Values estimated by a neural network

ML-DD-RSH-CAM gives the Fe_Li defect in Li8N2Te (I4_1md) (remark: further charges may be stable) a transition level above valence band (+1/0) of 2.49 eV. ML-r2SCAN+rVV10 gives amorphous Si68Fe32 oxide (remark: a learned potential made the glass) a Young's modulus of 62 GPa. ML-r²SCAN predicts that CdTe (F-43m) (temperature: 300) has a mean lattice thermal conductivity with one isotope of each element at 300 K by the Boltzmann equation in r2SCAN of 6.1 W/(m K). ML-r²SCAN gives the (100) surface of TiSn7O16 (Immm) (from the bulk band edges) an ionization energy of 8.15 eV. ML-r²SCAN gives Rh2HfGe (Fm-3m) a plasma frequency of 3.99 eV. ML-r²SCAN predicts that ZrNi3 on Ga2AsSb(110) has an interface energy of 0.69 J/m². ML-HSE06 gives C9H9NO2 (P2/c) a static dielectric constant of 4.03. an ML model of a dielectric-dependent hybrid + spin-orbit coupling predicts that a PbHfO3/SrxPb1−xZrO3 (x = 0.5) heterostructure on NdScO3(001) (remark: this method failed a lab check) has an electron barrier from the first layer into the second of 0.90 eV. ML-r²SCAN gives CuY8P5S3 (P6_3/mmc) a formation energy of -1.93 eV/atom. ML-r2SCAN+rVV10, quasi-harmonic to first order predicts that AlHgPS (R-3) has a mean linear thermal expansion at 300 K by r2SCAN of 5.2 10⁻⁶/K. ML-r2SCANh gives Sn2Mg4Na2SbP5 (P-1) (remark: without LO-TO splitting) a highest zone-center phonon frequency of 377 cm-1. ML-r²SCAN gives Lu3CuSiSe7 (P63) (remark: without LO-TO splitting) a highest zone-center phonon frequency of 429 cm-1.